# Learned estimates of DFT results for known or invented materials (not calculations)

Formula, Space group, System, Method, Remark, Result
Cr2GeS4, Fd-3m, (110) slab, ML-r2SCAN+D4, -, work function Φ 4.96 eV
NbKS4, C2/c, -, ML-r2SCAN+rVV10, -, electron band mass 1.28 m_0
CaSeO3, P21212, -, ML-r²SCAN, -, hole effective mass 3.8 m_0
scandium trialuminide (111)/Ti-terminated 211 MAX-structured Ti2AlN (0001) stack, -, -, ML-r2SCAN+rVV10, this method failed a lab check, work of separation 3.88 J m-2
single-layer palladium disulfide/magnesium (0001) interface, -, -, ML-r2SCAN+rVV10, -, rigid work of separation 2.98 J m-2
Na10Ca3TeS3I8, P-1, -, ML-r2SCAN+rVV10, -, shear elastic modulus 14.1 GPa
CuCrV4O12, C2, -, "ML-r2SCAN+U, with HSE06's ε∞", -, static ε_r 11.4
Ti6Ra3GeTe3O26, Cc, -, ML-r²SCAN, -, hole effective mass 5.8 m_0
SnHgK2S4, I-42m, -, ML-HSEsol, -, estimated band gap 2.83 eV
PtRaTeO6, P312, "(0001) slab, from the bulk band edges", ML-r²SCAN, -, ionization potential (IP) 3.32 eV
amorphous Al58Zr35Si7 oxide, -, -, ML-r²SCAN, a learned potential made the glass, dielectric constant κ (static) 13.1
WMg3N3, Cmcm, -, ML-r²SCAN, without LO-TO splitting, highest phonon wavenumber at q = 0 (without LO–TO splitting) 814 cm-1
C13H16Sr, P-1, -, ML-r2SCAN+rVV10, -, hole effective mass 5.4 m_0
LaBi2SbS6, P21/m, S vacancy, ML-DD-RSH-CAM, further charges may be stable, E(0/1-) - E_VBM 1.50 eV
W3PaRb2O12, R-3m, "neutral O vacancy defect, O-rich", ML-r²SCAN, -, formation energy E_f 5.26 eV
C4H6CuN8, P2_1/c, "N vacancy diffusion, ion charge: 1, path: the easiest", ML-r2SCAN+rVV10 on a learned potential's paths, -, diffusion barrier 0.85 eV
scandium trialuminide (111)/hafnium oxide (101) (tetragonal zirconia type) stack, -, -, ML-r2SCAN+rVV10 with HSE06 band edges, -, E_c − E_F at the interface 1.87 eV
Ga2ZnMn2Sr3Te3O4, P-1, "(001) slab, from the bulk band edges", ML-HSE06, -, ionization potential (IP) 5.19 eV
RhPt4Sc15Y3, P1, -, ML-r²SCAN, -, shear elastic modulus 25.8 GPa
C2/c SrGa4O7 (100)/C2/c zinc metasilicate (100), -, -, ML-r2SCAN+rVV10, this method failed a lab check, work of separation 2.16 J m-2
Fm-3m MgS(100) on Pna21 MgSiN2(010), -, -, ML-r2SCAN+rVV10, this method failed a lab check, work of separation 1.70 J m-2
In(101) on ZrC(001) (rock salt structure), -, -, ML-r2SCAN+rVV10, this method failed a lab check, work of separation 1.61 J m-2
ZnB9S, P-4b2, "(100) slab, from the bulk band edges", ML-r²SCAN, -, ionization potential (IP) 5.47 eV
CrBiP2O7, P-1, -, ML-r2SCAN+U and HSE06, -, static ε_r 11.6